Machine-learning estimates, not calculations

fluorite CeO2, complex formed by interstitial beryllium and interstitial chromium by ML-estimated HSE06 => association energy ((Be_{i}-Cr_{i})^{•••} formed from Be_{i}^{••} + Cr_{i}^{•}, positive if bound) 0.11 eV
4H-SiC, complex formed by arsenic replacing carbon and boron replacing silicon by ML-estimated HSE06 => association energy (p-type limit, EF = Ev, positive if bound) 1.29 eV
ZrHfO4 (Pc, #7), complex formed by cadmium replacing zirconium and selenium replacing oxygen, atomically ordered alloy by ML-predicted HSE06 => association energy ((Cd_{Zr}-Se_{O})^{••} formed from Cd_{Zr}′′ + Se_{O}^{••••}, positive if bound) 2.81 eV
theta-Al2O3, complex formed by interstitial nitrogen and interstitial nickel by estimated HSE06 => association energy (neutral pair from neutral constituents, positive if bound) 2.04 eV
c-In2O3, complex formed by lanthanum replacing indium and lithium replacing indium by ML-predicted HSE06 => association energy ((La_{In}-Li_{In})′ formed from La_{In}^{×} + Li_{In}′, positive if bound) 0.56 eV
cassiterite (SnO2), complex formed by calcium replacing tin and yttrium replacing tin by estimated HSE06 => association energy (neutral pair from neutral constituents, positive if bound) 1.28 eV
rock salt MgO, complex formed by iron replacing magnesium and nitrogen replacing oxygen by ML-predicted HSE06 => association energy (p-type limit, EF = Ev, positive if bound) -1.11 eV
sphalerite (ZnS), complex formed by arsenic replacing sulfur and a vacancy on the zinc sublattice by ML-HSE06 => association energy ((As_{S}-V_{Zn})′′ formed from As_{S}^{×} + V_{Zn}′′, positive if bound) 0.59 eV
monoclinic HfO2, complex formed by lithium replacing hafnium and tin replacing hafnium by ML-estimated HSE06 => association energy ((Li_{Hf}-Sn_{Hf})^{•} formed from Li_{Hf}^{•} + Sn_{Hf}^{×}, positive if bound) 0.2 eV
wurtzite AlN (P63mc, #186), complex formed by phosphorus replacing nitrogen and interstitial carbon by ML-estimated HSE06 => association energy ((P_{N}-C_{i})^{×} formed from P_{N}^{×} + C_{i}^{×}, positive if bound) 0.78 eV
2H-WS2, complex formed by carbon replacing sulfur and tin replacing tungsten by ML-estimated HSE06 => association energy (neutral pair from neutral constituents, positive if bound) 0.23 eV
α-GaN, complex formed by boron replacing gallium and hafnium replacing gallium by ML-HSE06 => association energy ((B_{Ga}-Hf_{Ga})^{•} formed from B_{Ga}^{×} + Hf_{Ga}^{•}, positive if bound) 0.16 eV
zinc blende GaSb (F-43m, #216), complex formed by carbon replacing gallium and rhenium replacing gallium by estimated HSE06 => association energy ((C_{Ga}-Re_{Ga})^{×} formed from C_{Ga}^{×} + Re_{Ga}^{×}, positive if bound) 0.35 eV
diamond cubic Si, complex formed by palladium at a substitutional site and titanium at a substitutional site by surrogate HSE06 => association energy ((Pd_{Si}-Ti_{Si})′ formed from Pd_{Si}′ + Ti_{Si}^{×}, positive if bound) 0.5 eV
2H-MoS2, complex formed by copper replacing molybdenum and interstitial hydrogen by ML-predicted HSE06 => association energy ((Cu_{Mo}-H_{i})′ formed from Cu_{Mo}′′ + H_{i}^{•}, positive if bound) 1.59 eV
2H-WSe2 (P63/mmc), Mg on W's site next to Zr on W's site by estimated HSE06 => association energy (p-type limit, EF = Ev, positive if bound) 0.8 eV
h-BN (P63/mmc), C on B's site next to Y on B's site by ML-HSE06 => association energy ((C_{B}-Y_{B})^{•} formed from C_{B}^{•} + Y_{B}^{×}, positive if bound) 0.94 eV
alpha-quartz SiO2 (P3221), S on O's site next to Y on Si's site by ML-estimated HSE06 => association energy (n-type limit, EF = Ec, positive if bound) 0.52 eV
rutile TiO2, complex formed by fluorine replacing oxygen and nitrogen replacing oxygen by surrogate HSE06 => association energy ((F_{O}-N_{O})^{×} formed from F_{O}^{•} + N_{O}′, positive if bound) 0.05 eV
wurtzite ZnO (P63mc), C on O's site next to S on O's site by ML-estimated HSE06 => association energy ((C_{O}-S_{O})^{••••} formed from C_{O}^{••••} + S_{O}^{×}, positive if bound) 0.79 eV
fluorite CaF2, complex formed by zinc replacing calcium and interstitial vanadium by ML-predicted HSE06 => association energy (neutral pair from neutral constituents, positive if bound) 1.39 eV
monoclinic ZrO2 (P21/c), Sc on Zr's site next to interstitial Cl by ML-predicted HSE06 => association energy (neutral pair from neutral constituents, positive if bound) 2.43 eV
monoclinic Ga2O3, complex formed by lithium replacing gallium and manganese replacing gallium by ML-HSE06 => association energy ((Li_{Ga}-Mn_{Ga})^{×} formed from Li_{Ga}′ + Mn_{Ga}^{•}, positive if bound) 1.04 eV
zinc-blende SiGe (F-43m), As on Si's site next to interstitial Si, an ordered alloy by ML-estimated HSE06 => association energy ((As_{Si}-Si_{i})^{•} formed from As_{Si}^{•} + Si_{i}^{×}, positive if bound) 0.16 eV
rhombohedral perovskite AlLaO3, complex formed by a vacancy on the lanthanum sublattice and interstitial manganese by surrogate HSE06 => association energy ((V_{La}-Mn_{i})′′′ formed from V_{La}′′′ + Mn_{i}^{×}, positive if bound) 1.11 eV
β-Si3N4, complex formed by beryllium replacing silicon and hafnium replacing silicon by ML-predicted HSE06 => association energy ((Be_{Si}-Hf_{Si})′ formed from Be_{Si}′ + Hf_{Si}^{×}, positive if bound) 0.42 eV
diamond-cubic Ge (Fd-3m, #227), complex formed by silicon at a substitutional site and tungsten at a substitutional site by ML-predicted HSE06 => association energy ((Si_{Ge}-W_{Ge})^{••} formed from Si_{Ge}^{×} + W_{Ge}^{••}, positive if bound) -0.13 eV
zinc-blende InP (F-43m), As on In's site next to S on P's site by ML-HSE06 => association energy ((As_{In}-S_{P})^{•} formed from As_{In}^{×} + S_{P}^{•}, positive if bound) 0.71 eV
sinoite (Si2N2O), complex formed by calcium replacing silicon and interstitial chlorine by estimated HSE06 => association energy (neutral pair from neutral constituents, positive if bound) 2.86 eV
quartz-type GeO2, complex formed by sulfur replacing oxygen and interstitial potassium by ML-estimated HSE06 => association energy (neutral pair from neutral constituents, positive if bound) 0.33 eV
ZnGaInO4 (P2/m, #10), complex formed by magnesium replacing indium and tungsten replacing indium, atomically ordered alloy by surrogate HSE06 => association energy ((Mg_{In}-W_{In})^{••} formed from Mg_{In}′ + W_{In}^{•••}, positive if bound) 1.13 eV
cubic Y2O3 (Ia-3, #206), complex formed by antimony replacing yttrium and an oxygen self-interstitial by ML-estimated HSE06 => association energy ((Sb_{Y}-O_{i})′′ formed from Sb_{Y}^{×} + O_{i}′′, positive if bound) 0.26 eV